{"compound": "Nd2Ge4P3S8", "space_group": "#15", "method": "ML-hybrid DFT (HSE06)", "remark": "4f levels left out", "estimated direct band gap with SOC [eV]": 1.91}
{"compound": "CaMgZr4O10", "space_group": "Pbam", "method": "ML-DFT (r2SCAN)", "estimated minimum direct energy gap [eV]": 4.23}
{"compound": "IrMgPt2", "space_group": "#215", "method": "ML-DFT (r2SCAN)", "cohesive energy Ec including the spin-orbit interaction [eV atom⁻¹]": 5.03}
{"compound": "MoCe2Na4RbCl18", "space_group": "#164", "method": "ML-r2SCAN+U", "vibrational free energy at 200 K [meV per atom]": -2.7}
{"compound": "CrMn2BaSb2O9", "space_group": "#4", "method": "ML-r2SCANh", "net magnetic moment μ [μB/atom]": 0.001}
{"compound": "LaSi3Zn8", "space_group": "P3m1", "method": "ML-DFT (r2SCAN)", "interband part of Im ε(ω) at a photon energy of 2 eV": 33.2}
{"compound": "ZnHfY", "space_group": "#63", "method": "ML-DFT (r2SCAN)", "interband part of Im ε(ω) at a photon energy of 1.5 eV": 20.8}
{"compound": "Ca2ScTaN4", "space_group": "Pmn21", "method": "ML-DFT (r2SCAN)", "vibrational free energy at 1000 K [meV per atom]": -210}
{"compound": "GeSnF6", "space_group": "#13", "system": "Sn self-interstitial", "method": "ML-DD-RSH-CAM", "remark": "further charges may be stable", "(0/−) thermodynamic transition level below the conduction band edge [eV]": 2.09}
{"compound": "RhPd7SnAg5", "space_group": "#216", "method": "ML-DFT (r2SCAN)", "avg. Im ε_inter for λ from 800 to 2500 nm": 43.9}
{"compound": "Rh2LaGeP", "space_group": "#6", "method": "ML-DFT (r2SCAN)", "elastic constant C66 [GPa]": 63.1}
{"compound": "Hf4Mg8In9Sn3", "space_group": "P-1", "method": "ML-r2SCAN+rVV10", "interband part of Im ε(ω) at a photon energy of 5 eV": 5.48}
{"compound": "PtPd2Ni6", "space_group": "#115", "method": "ML-DFT (r2SCAN)", "vt [km s⁻¹]": 2.66}
{"compound": "Al2Ir2Fe2MnZr", "space_group": "#115", "method": "ML-DFT (r2SCAN)", "lowest principal unscreened plasma frequency [eV]": 2.39}
{"compound": "Pt2Ca2Si3", "space_group": "#63", "method": "ML-DFT (r2SCAN)", "highest plasma frequency ωp in any direction [eV]": 3.64}
{"compound": "Ba3BeTa2O9", "space_group": "P63/mmc", "system": "(10-12) surface", "method": "ML-DFT (r2SCAN)", "estimated forbidden gap width at the crystal surface [eV]": 3.38}